ML estimates for possibly hypothetical materials (not simulated directly).

Nd2OTe2 (Ibam) / ML-r2SCAN+rVV10 / vibrational free energy (50 K): 27.6 meV/atom